{"compound": "MnFe2As2", "space_group": "I4/mmm, tetragonal", "method": "ML-DFT (r2SCAN)", "elastic stiffness C11 [GPa]": 126}
{"compound": "La8Ag2In", "space_group": "Cm", "method": "ML-DFT (r2SCAN)", "elastic stiffness C11 [GPa]": 50}
{"compound": "Nb6RhGa", "space_group": "Pm-3, cubic", "method": "ML-DFT (r2SCAN)", "elastic stiffness C11 [GPa]": 360}
{"compound": "NbVZn", "space_group": "P-1, triclinic", "method": "ML-DFT (r2SCAN)", "elastic stiffness C11 [GPa]": 238}
{"compound": "MnCuNi3Pd", "space_group": "Pm", "method": "ML-DFT (r2SCAN)", "elastic stiffness C11 [GPa]": 277}
{"compound": "C6H8BNO9S", "space_group": "P-1, triclinic", "method": "ML-r²SCAN+rVV10", "elastic stiffness C11 [GPa]": 29}
{"compound": "Sc2TaB4", "space_group": "Immm, orthorhombic", "method": "ML-DFT (r2SCAN)", "elastic stiffness C11 [GPa]": 472}
{"compound": "Ta7Mo5", "space_group": "P4/mmm", "method": "ML-DFT (r2SCAN)", "elastic stiffness C11 [GPa]": 361}